Estimated by a model fitted to DFT

FePt(001)/monoclinic Ga2O3(100) by ML-predicted r2SCAN+rVV10 (remark: this method failed a lab check: work of separation) -> work per unit area to separate the interface into two free surfaces 1.12 J m-2
NbSe2(0001)/PtSi(100) by ML-predicted r2SCAN+rVV10 -> work per unit area to separate the interface into two free surfaces 1.15 J m-2
MnPd(101)/Ru(10-10) by ML-predicted r2SCAN+rVV10 -> work per unit area to separate the interface into two free surfaces 3.86 J m-2
VH2(110)/Zr3Te(110) by ML-predicted r2SCAN+rVV10 -> work per unit area to separate the interface into two free surfaces 3.8 J m-2
TiB(101)/Ni2In3(0001) by ML-predicted r2SCAN+rVV10 -> work per unit area to separate the interface into two free surfaces 3.13 J m-2
CuRhO2(10-14)/AgLaOS(001) by ML-predicted r2SCAN+rVV10 -> work per unit area to separate the interface into two free surfaces 1.09 J m-2
ZrNi3(10-11)/NbAs2(001) by ML-predicted r2SCAN+rVV10 -> work per unit area to separate the interface into two free surfaces 3.65 J m-2
I41md TaAs(103) on Immm K2PtS2(011) by ML-predicted r2SCAN+rVV10 (remark: this method failed a lab check: work of separation) -> work per unit area to separate the interface into two free surfaces 0.43 J m-2
Fm-3m Ag(111) on P63/mmc WSe2(0001) by ML-predicted r2SCAN+rVV10 (remark: this method failed a lab check: work of separation) -> work per unit area to separate the interface into two free surfaces 0.7 J m-2
Nb2Se3(10-1)/Cu6Sn5(100) by ML-predicted r2SCAN+rVV10 -> work per unit area to separate the interface into two free surfaces 0.81 J m-2
ThRh3(110)/BaWO4(001) by ML-predicted r2SCAN+rVV10 (remark: this method failed a lab check: work of separation) -> work per unit area to separate the interface into two free surfaces 1.01 J m-2
Ta4N5(100)/Ag2GeS3(100) by ML-predicted r2SCAN+rVV10 (remark: this method failed a lab check: work of separation) -> work per unit area to separate the interface into two free surfaces 1.87 J m-2
VRh3(100)/NbRuSb(100) by ML-predicted r2SCAN+rVV10 (remark: this method failed a lab check: work of separation) -> work per unit area to separate the interface into two free surfaces 3.89 J m-2
monoclinic HfO2(10-1)/RuIn3(101) by ML-predicted r2SCAN+rVV10 -> work per unit area to separate the interface into two free surfaces 1.3 J m-2
Cu2SnTe3(101)/TiTe2(0001) by ML-predicted r2SCAN+rVV10 -> work per unit area to separate the interface into two free surfaces 0.39 J m-2
ThN(100)/Zr2Ni(110) by ML-predicted r2SCAN+rVV10 -> work per unit area to separate the interface into two free surfaces 2.43 J m-2